ML-r2SCAN+rVV10 with HSE06 band edges predicts that PrMg(111) [Pm-3m]/Ag2BaGeS4(110) [I-42m] (remark: this method failed a lab check; 4f levels left out) has an electron barrier of 0.29 eV. ML-r2SCAN+rVV10 with HSE06 band edges predicts that Ir3Si(101) [I4/mcm]/GaSb(110) [F-43m] (remark: this method failed a lab check) has an electron barrier of 0.32 eV. ML-r2SCAN+rVV10 with HSE06 band edges predicts that Ti(0001) [P6_3/mmc]/RbBr(110) [Fm-3m] (remark: this method failed a lab check) has an electron barrier of 0.56 eV. ML-r2SCAN+rVV10 with HSE06 band edges predicts that Al(100) [Fm-3m]/PbF2(111) [Fm-3m], coincidence cell 2 (remark: this method failed a lab check) has an electron barrier of 1.47 eV. ML-r2SCAN+rVV10 with HSE06 band edges gives Sb(0001) [R-3m]/C(100) [Fd-3m], coincidence cell 4 (remark: this method failed a lab check) an electron barrier of 4.13 eV. ML-r2SCAN+rVV10 with HSE06 band edges gives Mo(110) [Im-3m]/BaCO3(001) [Pnma] (remark: this method failed a lab check) an electron barrier of 2.16 eV. ML-r2SCAN+rVV10 with HSE06 band edges predicts that YSi2(10-10) [P6/mmm]/BeTe(110) [F-43m] (remark: this method failed a lab check) has an electron barrier of 1.57 eV. ML-r2SCAN+rVV10 with HSE06 band edges predicts that P-6m2 WC(10-10) on Pmn21 AgCu2PS4(010) (remark: this method failed a lab check) has an electron barrier of 1.67 eV. ML-r2SCAN+rVV10 with HSE06 band edges gives Co(0001) [P6_3/mmc]/CoAsS(010) [Pca2_1] (remark: this method failed a lab check) an electron barrier of 0.71 eV. ML-r2SCAN+rVV10 with HSE06 band edges predicts that Ta(110) [Im-3m]/ZnAl2O4(110) [Fd-3m] (remark: this method failed a lab check) has an electron barrier of 2.10 eV. ML-r2SCAN+rVV10 with HSE06 band edges gives YSb(100) [Fm-3m]/Si2N2O(100) [Cmc2_1] (remark: this method failed a lab check) an electron barrier of 3.53 eV. ML-r2SCAN+rVV10 with HSE06 band edges gives YZn(100) [Pm-3m]/MgPdF6(21-3-2) [R-3] (remark: this method failed a lab check) an electron barrier of 0.73 eV. ML-r2SCAN+rVV10 with HSE06 band edges gives HoHg(111) [Pm-3m]/TiO2(101) [P4_2/mnm] (remark: this method failed a lab check; 4f levels left out) an electron barrier of 0.40 eV. ML-r2SCAN+rVV10 with HSE06 band edges gives I-4 Zr3Te(100) on Pbcn Rh2S3(100) (remark: this method failed a lab check) an electron barrier of 0.45 eV. ML-r2SCAN+rVV10 with HSE06 band edges predicts that Cmmm Ta5B6(010) on F-43m GaP(100) (remark: this method failed a lab check) has an electron barrier of 1.40 eV. ML-r2SCAN+rVV10 with HSE06 band edges gives Pm-3m LiTl(110) on F-43m BeS(100) (remark: this method failed a lab check) an electron barrier of 1.54 eV.